formula; symmetry; theory; reflectivity (650 nm) [%]
Cr4Nb4Pd; I4/mmm, no. 139; ML-r²SCAN; 61.5
Rh2SnZn; Pmmn, no. 59; ML-r²SCAN; 52.4
Sr8Pt3Ag2; Cmmm, no. 65; ML-r²SCAN; 62.6
Y2Pd2Co; Cmmm, no. 65; ML-r²SCAN; 52.7
LaAg4Ga3; P4/mmm, no. 123; ML-r²SCAN; 64.7
Na4Sr3Sb4; Immm, no. 71; ML-r²SCAN+rVV10; 32.6
CaMgAgIn; F-43m, no. 216; ML-r²SCAN; 73.4
CuAgZn2; Fm-3m, no. 225; ML-r²SCAN; 93.0
Pt3TiAg2; P422; ML-r²SCAN; 59.1
W3CoB3; Cmcm; ML-r²SCAN; 58.3
V2NbRh; Ama2, no. 40; ML-r²SCAN; 69.3
Pd5Pb7; I4mm, no. 107; ML-r²SCAN; 66.3
Hf2Ti2ZnInC2; P1, no. 1; ML-r²SCAN; 48.9
Sr3Ir2; P4/mbm, no. 127; ML-r²SCAN; 44.1
LaAuAl2; P4/mmm, no. 123; ML-r²SCAN; 63.5
La3Ag11; Immm; ML-r²SCAN; 66.0
Pt5Ga2Al; Pbam; ML-r²SCAN; 61.2
Y2Hf2Sc4TiPt6; P4/mmm, no. 123; ML-r²SCAN; 56.9
O3NiPd; P2_1/m, no. 11; ML-r²SCAN; 38.3
ZrGaGe; P-62c; ML-r²SCAN; 53.4
In2AgZn; P4/mmm, no. 123; ML-r²SCAN; 85.5
La4CoIn3; P4/mmm, no. 123; ML-r²SCAN; 56.1
AcZn2Ni4Pd; Cmc2_1, no. 36; ML-r²SCAN; 61.3
YRhIn5; R-3m, no. 166; ML-r²SCAN; 59.3